Surrogate-model predictions for materials that may not exist (not first-principles results)

[ML-r²SCAN+rVV10 with HSE06 band edges] monolayer SnS on Cd(0001) (remark: this method failed a lab check): Schottky barrier height for electrons = 0.73 eV
[ML-r²SCAN+rVV10 with HSE06 band edges] SnSe2 monolayer/As(0001) (remark: this method failed a lab check): Schottky barrier height for electrons = 0.13 eV